Estimates from a network trained on simulations for real and hypothetical materials:

Calculations on CrCu2MoO8 (P-1, no. 2) with ML-r²SCAN+U+rVV10 yield a predicted bandgap of 1.32 eV.
With ML-DFT-r2SCAN, we obtain for Ga2TcCl6 (Fm-3m, no. 225) a predicted bandgap of 1.68 eV.
Calculations on Ti6WIn (R-3m, no. 166) with ML-DFT-r2SCAN yield a predicted bandgap of 0.00 eV.
With ML-DFT-r2SCAN, we obtain for ScRhPdGa (I-4m2, no. 119) a predicted bandgap of 0.00 eV.